Output of a DFT surrogate for known or invented materials (not first-principles results).

crystal  functional  interfacial energy γ [J/m2]
YPt2 contact to InP(110)  ML-DFT-r2SCAN  0.3
NiBi2 on CdTe(110)  ML-DFT-r2SCAN  0.4
Hf3Si2 on ZnO(0001)  ML-DFT-r2SCAN  -3.4
CaAg contact to AlN(000-1)  ML-DFT-r2SCAN  1.5
TaN contact to InGaP2(001)  ML-DFT-r2SCAN  -0.4
Co2B contact to α-Ga2O3(0001)  ML-DFT-r2SCAN  1.9
TiPt8 on AlSb(001)  ML-DFT-r2SCAN  -1.2
RhGe contact to Cd2SeTe(110)  ML-DFT-r2SCAN  1.0
Mg2Y contact to Si(110), with F segregation  ML-DFT-r2SCAN  -1.6
ScZn contact to Si(001)  ML-DFT-r2SCAN  -0.1
Zr2Ga contact to AlN(10-10)  ML-DFT-r2SCAN  1.5
In contact to Ga2AsSb(001)  ML-DFT-r2SCAN  0.3
TaAl3 contact to CdSe(000-1)  ML-DFT-r2SCAN  0.8
YSn3 contact to BP(110)  ML-DFT-r2SCAN  1.0
ZrGa contact to InGaAs2(001)  ML-DFT-r2SCAN  -0.1
ErAs on α-Ga2O3(11-20)  ML-DFT-r2SCAN  -2.9